Rough figures, taken from calculations and perturbed at random.

Note on MgGeAs$_2$(001) covered by LaOS(201): ideal work of separation (W$_{sep}$) with approximate r2SCAN+rVV10 is about 1.2 J m⁻².
The table lists the approximate HSE06 + SOC hole barrier from the first layer into the second layer for an In$_{0.0625}$Ga$_{0.9375}$N/Al$_{0.5}$Ga$_{0.5}$N heterostructure, (0001) orientation, at the in-plane lattice constant of In$_{0.125}$Al$_{0.875}$N (remark: this method failed a lab check: barrier for holes) as 0.51 eV.
Method: approximate HSE06 (Ansatz, unrelaxed); property: change in electron barrier height (ΔΦ$_B$,n); structure: Al_Si at the a-Ti$_{0.50}$(Si,Ge)0.50/Si$_{0.5}$Ge$_{0.5}$ interface (wide sample 3, layer 3, site 1, nearest neighbors: 1 Ge, 3 Si); value: 0.31 eV.
The predicted pairing energy ((Mg$_{\mathrm{Al}}$–Vac$_{\mathrm{Al}}$)$^{2+}$ formed from Mg$_{\mathrm{Al}}^{0}$ + Vac$_{\mathrm{Al}}^{2+}$, energy cost of separating the pair) for a Mg–vacancy defect pair (Mg$_{\mathrm{Al}}$–Vac$_{\mathrm{Al}}$) in α-Al$_2$O$_3$ (remark: Mg_Al–v_Al(+2) can rearrange into a lower defect; the host may rearrange around Mg_Al–v_Al(+2); Mg_Al–v_Al can rearrange into a lower defect; v_Al(+2) can rearrange into a lower defect; the host may rearrange around v_Al(+2); v_Al can rearrange into a lower defect), using approximate HSE06, is 0.9 eV.
In this work, the lowest calculated energy vs. the NN pair (charge -2, separation 4.9 Å) for a Be–C defect pair (Be$_{\mathrm{In}}$–C$_{\mathrm{P}}$) in InP at the approximate r2SCAN level is -0.27 eV.
At the approximate HSE06 level, the energy at the top of the highest solute-atom jump for migration of the Si$_{\mathrm{Ti}}$–Vac$_{\mathrm{Ti}}$ pair in anatase TiO$_2$ (4- charge state) is 1.3 eV.
The approximate HSE06 pairing energy (neutral defects, energy cost of separating the pair) for Cl on O's site next to a vacancy of Cu in Cu2O (Pn-3m) (remark: the host may rearrange around v_Cu(0)) is about 3.10 eV.
If approximate HSE06 is used for Cl on S's site next to Nb on W's site in 2H-WS2 (P63/mmc), the resulting pairing energy (n-type limit, E$_F$ = E$_c$, energy cost of separating the pair) is 0.21 eV.
Here the metastable E$_c$ − ε(0/-) for a N–H defect pair (N$_{\mathrm{O}}$–H$_{\mathrm{i}}$) in ferroelectric orthorhombic HfO$_2$ is given by approximate HSE06 as 0.3 eV.
Applied to an In$_{0.8125}$Ga$_{0.1875}$As$_{0.1875}$P$_{0.8125}$/In$_{0.9375}$Ga$_{0.0625}$P heterostructure, (001) orientation, at the in-plane lattice constant of In$_{0.9375}$Ga$_{0.0625}$P, approximate HSE06 + SOC gives the hole barrier from the first layer into the second layer as about 0.20 eV.
In this work, the change in electron barrier height (ΔΦ$_B$,n) for In for Si in plane 5 (site 4, with 4 Si as neighbours) at a contact of amorphous Ti0.33Si0.67 on Si, sample 4 at the approximate r2SCAN (VASP, relaxed) level is about 0.7 eV.
Checked the approximate r2SCAN segregation energy E$_{seg}$ from the Al$_{0.25}$Ga$_{0.75}$N interior for substitutional As on the N site at the Al$_{0.25}$Ga$_{0.75}$N/GaN(0001) interface (incorporated dose: 0.71x10^14 at/cm2) and got about -0.34 eV.
Estimated pairing energy (neutral defects, energy cost of separating the pair) for an In–Mg defect pair (In$_{\mathrm{Ga}}$–Mg$_{\mathrm{Ga}}$) in GaN (remark: a level of In_Ga–Mg_Ga(0) may be missing) (approximate HSE06): 0.2 eV.
The approximate PBE0 value of the pairing energy ((Si$_{\mathrm{Zr}}$–H$_{\mathrm{i}}$)$^{+}$ formed from Si$_{\mathrm{Zr}}^{0}$ + H$_{\mathrm{i}}^{+}$, energy cost of separating the pair) for Si on Zr's site next to interstitial H in monoclinic ZrO2 (P21/c) is about 0.8 eV.
Approximate HSE06 pairing energy ((F$_{\mathrm{O}}$–Zr$_{\mathrm{Si}}$)$^{+}$ formed from F$_{\mathrm{O}}^{+}$ + Zr$_{\mathrm{Si}}^{0}$, energy cost of separating the pair) for F on O's site next to Zr on Si's site in alpha-quartz SiO2 (P3221): about 1.00 eV.
Turning to Si migration by the vacancy mechanism in Cu (Fm-3m, fcc, on Cu's site, paired with a vacancy of Cu), the approximate r2SCAN energy of vacancy formation amounts to 1.3 eV.
For Re deposited on c-BN(110) (remark: this method failed its lab check), approximate r2SCAN with HSE06 band edges gives the Schottky barrier height for holes as 2.84 eV.
Approximate HSE06 predicts the donor ionization energy (+/0) for a Li–Mn defect pair (Li$_{\mathrm{Ga}}$–Mn$_{\mathrm{Ga}}$) in GaN to be about 2.7 eV.
